compound & symmetry & system & theory & remark & defect formation energy at mid-gap [eV] \\
\hline
ordered CdTe₀.₈S₀.₂ & R3m & Cu_Cd defect, at the allowed chemical potentials that minimize its formation energy & ML-r²SCAN with HSE06 band edges & further charges may be stable & 0.35 \\